Machine-learning estimates, not calculations

When orthorhombic YGe(001) on tetragonal Ti3Ge(110) is calculated with surrogate r2SCAN+rVV10, the work of separation (WoS) is 2.14 J m-2.

When Fd-3m LaRh2(110) on Fm-3m PbTe(110) is calculated with surrogate r2SCAN+rVV10 (remark: this method failed a lab check: work of separation), the work of separation (WoS) is 1.87 J m-2.

When cubic Fe3O4(100) on rock-salt LiF(100) is calculated with surrogate r2SCAN+rVV10 (remark: this method failed a lab check: work of separation), the work of separation (WoS) is 1.36 J m-2.

We ran surrogate r2SCAN+rVV10 on Fm-3m Al(110) on Fd-3m Si(111) (remark: this method failed a lab check: work of separation) and found that its work of separation (WoS) is 2.15 J m-2.

When hexagonal NiSb(10-11) on orthorhombic BaCeO3(010) is calculated with surrogate r2SCAN+rVV10 (remark: this method failed a lab check: work of separation), the work of separation (WoS) is 1.29 J m-2.

We ran surrogate r2SCAN+rVV10 on fcc Ag(111) on cubic HfW2(111) and found that its work of separation (WoS) is 3.16 J m-2.

When marcasite-type CuSe2(010) on rhombohedral PdCoO2(0001) is calculated with surrogate r2SCAN+rVV10, the work of separation (WoS) is 2.59 J m-2.

When pyrite-type CuS2(100) on tetragonal MnAl(001) is calculated with surrogate r2SCAN+rVV10, the work of separation (WoS) is 3.41 J m-2.

When tetragonal NbAs(103) on fluorite-type NiSi2(111) is calculated with surrogate r2SCAN+rVV10, the work of separation (WoS) is 1.54 J m-2.

When orthorhombic BaBr2(101) on monoclinic Nb2O5(001) is calculated with surrogate r2SCAN+rVV10, the work of separation (WoS) is 0.6 J m-2.

We ran surrogate r2SCAN+rVV10 on cubic LaRh2(100) on rutile IrO2(100) and found that its work of separation (WoS) is 4.35 J m-2.

We ran surrogate r2SCAN+rVV10 on Im-3m Na(100) on Fm-3m LiI(100) (remark: this method failed a lab check: work of separation) and found that its work of separation (WoS) is 0.28 J m-2.